Surrogate-model predictions for real and hypothetical materials (not calculations)

Calculations on non-crystalline P2O5-SiO2-Ga2O3 (37.4 mol% SiO2 and 9.8 mol% Ga2O3, balance P2O5) with ML-r2SCAN (remark: a learned potential made the glass) yield a static dielectric constant of 4.78.